Properties predicted by machine learning for materials that may not exist (not calculations).

According to ML-r²SCAN, Gd$_2$Zr$_2$O$_7$ in C2/m, #12 (remark: without LO-TO splitting) has an ω$_{max}$(Γ) of 806 cm-1. At the ML-r2SCAN+rVV10 level, Na$_5$Bi$_6$Te$_6$S$_6$ in P2/m, #10 (remark: without LO-TO splitting) shows an ω$_{max}$(Γ) of 269 cm-1. At the ML-r2SCAN+rVV10 level, Sr$_3$GaP$_3$ in Cmce, #64 (remark: without LO-TO splitting) shows an ω$_{max}$(Γ) of 340 cm-1. At the ML-r²SCAN level, LuSc$_3$O$_6$ in Pbcn, #60 (remark: without LO-TO splitting) shows an ω$_{max}$(Γ) of 694 cm-1. At the ML-r²SCAN level, Sr3Y4O9 in R32 (remark: without LO-TO splitting) shows an ω$_{max}$(Γ) of 643 cm-1. At the ML-PBEsol+U level, YTiN$_3$ in Pnma, #62 (remark: without LO-TO splitting) shows an ω$_{max}$(Γ) of 1124 cm-1. At the ML-r²SCAN level, C$_{13}$H$_{15}$NOS$_2$ in P2$_1$, #4 (remark: without LO-TO splitting) shows an ω$_{max}$(Γ) of 3186 cm-1. According to ML-r2SCAN+rVV10, BaCuMnTe$_3$ in P2$_1$, #4 (remark: without LO-TO splitting) has an ω$_{max}$(Γ) of 204 cm-1. At the ML-r2SCAN+U level, YFeS$_3$ in P6$_3$/mmc, #194 (remark: without LO-TO splitting) shows an ω$_{max}$(Γ) of 376 cm-1. At the ML-r²SCAN level, Ti$_4$InNi$_{13}$Sb$_4$Pd$_2$ in I-42d, #122 (remark: without LO-TO splitting) shows an ω$_{max}$(Γ) of 274 cm-1. According to ML-r2SCAN0, Rb$_4$Cd$_2$PbSn in Pnnm, #58 (remark: without LO-TO splitting) has an ω$_{max}$(Γ) of 182 cm-1. According to ML-r2SCAN+U, W$_5$Re$_2$O$_{22}$ in Cmc2$_1$, #36 (remark: without LO-TO splitting) has an ω$_{max}$(Γ) of 1132 cm-1. At the ML-r²SCAN level, AlSnTaO$_6$ in P-31c, #163 (remark: without LO-TO splitting) shows an ω$_{max}$(Γ) of 810 cm-1. At the ML-r2SCAN+rVV10 level, EuBr3 in P21/m (remark: without LO-TO splitting) shows an ω$_{max}$(Γ) of 177 cm-1. At the ML-r²SCAN level, ThC in Cmcm (remark: without LO-TO splitting) shows an ω$_{max}$(Γ) of 354 cm-1. At the ML-r²SCAN level, Ta$_2$Al$_9$ in P2$_1$/c, #14 (remark: without LO-TO splitting) shows an ω$_{max}$(Γ) of 408 cm-1.